Compound	Space group	Case	Method	Result
LaYPd4Ga2	No. 187	(10-10)-oriented surface	an ML model of the study of adsorption in HSE06+D4 (starting from r2SCAN's structures)	E_ads(N) from HSE06+D4 -1.22 eV
Ag2NbSbO6	No. 148	(0001)-oriented surface	ML-RPBE	RPBE-calculated nitrogen adsorption energy ΔE_N* 2.87 eV
TbPt2Ge2	No. 139	(103)-oriented surface	an ML model of the study of adsorption in HSE06+D4 (starting from r2SCAN's structures)	E_ads(F) from HSE06+D4 -1.47 eV
Sc4Pd3Sn	No. 38	(001)-oriented surface	ML-RPBE	RPBE-calculated nitrogen adsorption energy ΔE_N* -1.11 eV
Pd8Cu3Ga4Sn2Fe2	No. 166	(0001)-oriented surface	ML-r²SCAN	CH3 adsorption energy (r2SCAN) 0.79 eV
YNi4Al	No. 65	(221)-oriented surface	an ML model of the study of adsorption in HSE06 (starting from r2SCAN's structures)	hybrid-DFT (HSE06) adsorption energy for *S -2.79 eV
RhPd	No. 166	(12-32)-oriented surface	ML-r²SCAN	H adsorption energy (r2SCAN) -0.66 eV
Ce2Mn2ZnNi9Sn5	No. 162	(10-12)-oriented surface	ML-RPBE	CO adsorption energy (RPBE) -1.61 eV